Surrogate-model predictions

cubic BAs, Be on B's site next to Ga on As's site; estimated HSE06 (remark: shallow levels aren't counted); E(-1/-2) − E_VBM 1.22 eV
4H-SiC (P63mc), titanium in place of one silicon atom paired with a chromium interstitial; estimated HSE06 (remark: shallow levels aren't counted); 0/-1 level relative to the VBM 2.98 eV
monoclinic HfO2, W substituting for Hf paired with an extra, interstitial Cu atom; estimated HSE06 (remark: shallow levels aren't counted); ε(+1/0) referenced to the valence band edge 4.42 eV
alpha-quartz SiO2, As replacing an O atom next to substitutional C on the O sublattice; ML-HSE06 (remark: shallow levels aren't counted); transition level for +1/0 relative to the VBM 3.4 eV
zinc-blende GaP, complex of a B_Ga substitution and a missing P atom; ML-estimated HSE06 (remark: shallow levels aren't counted); thermodynamic charge transition level (-2/-3) from the valence band 2.19 eV
bixbyite Y2O3, Zn replacing an Y atom beside Se on the O site; estimated HSE06 (remark: shallow levels aren't counted); +3/+1 thermodynamic level (from VBM) 1.18 eV
diamond (C), Na_i interstitial beside O at a C site; ML-predicted HSE06 (remark: shallow levels aren't counted); ε(+2/+1) − E_V 0.49 eV
α-Al2O3, Ca occupying one Al site with Zn on the Al sublattice as its nearest neighbour; ML-HSE06 (remark: shallow levels aren't counted); thermodynamic +2/+1 level above the valence band 0.27 eV
β-Si3N4, K_Si-Nb_Si pair; ML-estimated HSE06 (remark: shallow levels aren't counted); transition level above valence band (+1/0) 0.7 eV
wurtzite AlN, gallium atom occupying a nitrogen site paired with a vacant nitrogen site; ML-predicted HSE06 (remark: shallow levels aren't counted); transition level above valence band (0/-1) 3.92 eV
anatase TiO2, S_O-V_Ti complex; ML-HSE06 (remark: shallow levels aren't counted); transition level above valence band (+4/+3) 1.97 eV
cubic Sc2O3 (Ia-3), V_O defect next to an interstitial Li atom; ML-predicted HSE06 (remark: shallow levels aren't counted); transition level for +1/0 relative to the VBM 4.92 eV
HfZrO4 (Pc), K on Zr's site next to a vacancy of O, an ordered alloy; surrogate HSE06 (remark: shallow levels aren't counted); location of ε(-2/-3) above the valence band edge 5 eV
wurtzite GaN, As_N-Ba_Ga complex; surrogate HSE06 (remark: shallow levels aren't counted); ε(0/-1) above the valence band maximum 1.56 eV
cubic In2O3, S on O's site next to interstitial Co; surrogate HSE06 (remark: shallow levels aren't counted); transition level above valence band (+2/+1) 1.97 eV
CaF2 (Fm-3m), N_i interstitial beside an extra, interstitial nitrogen atom; surrogate HSE06 (remark: shallow levels aren't counted); thermodynamic +1/0 level above the valence band 3.66 eV